Estimated by a model fitted to DFT

| Compound | Method | Work of separation W_sep [J m⁻²] |
|---|---|---|
| YCo₅(10-10) grown on CuS(0001) | ML-estimated r2SCAN+rVV10 | 3.58 |